Surrogate-model predictions

compound	space group	case	method	remark	result
rutile SnO2	P42/mnm	one Sr atom in place of a host Sn atom adjacent to substitutional N on the O site	ML-HSE06	shallow levels aren't counted	(+4/+3) level measured from the valence band maximum 0.56 eV
HfZrO4	Pc	K_Zr substitution paired with Y on the Hf site, an ordered alloy	ML-estimated HSE06	-	stabilization energy of the pair in K_Zr(+2) + Y_Hf(0) → K_Zr–Y_Hf(+2) 0.25 eV
diamond	-	Cl at a C site beside an As_C substitution	estimated HSE06	shallow levels aren't counted	location of ε(+2/+1) above the valence band edge 1.9 eV
beta-Ga2O3	C2/m	F at an O site next to Mo at a Ga site	ML-predicted HSE06	-	binding energy (positive if they attract) (F_O(+1) + Mo_Ga(0) → F_O–Mo_Ga(+1)) 0.07 eV